Estimates, from a fitted model

ML-estimated bulk modulus B [GPa]:
NaCoTe2: 40.8
Li(FeCo3)4: 170
LaMn0.65Ga0.35O3: 158
Ca0.97Ba0.03CuO2 (P4/mmm): 103
Cu2 Mo3 N1 (P4_132): 278
Mn0.228Al0.05Fe2.622O4: 187
Ca4Nb2O9 (P-3c1): 125
AlAgBi6Te11: 35.1
Ca(OH)2·H2O: 34.5
Mg0.91Mn0.09O2H2 (P-3m1): 42.5
La3C2: 47.6
I1 In3 O1: 30.8
NaTi3: 55
La7InS12: 73
Ca3 Ga1 P4 Rb3: 32.2
Ag1 O2 Sr1: 93
Li1 Mg8: 33.4
V0.97Sb1.92P0.08: 90
Y0.4Er0.6: 42.9
Sn0.95Pt0.05O2 (P42/mnm): 216
NaFe5O8 (P4332): 161
Mo5 Sn4: 142
CsScSe2 (R-3m): 42.1
As1 Br3 Ce2: 36.5